the Ta2BeSi(012) surface (space group No. 11) was studied in ML-RPBE, where its adsorption energy of CO by RPBE equals -1.9 eV.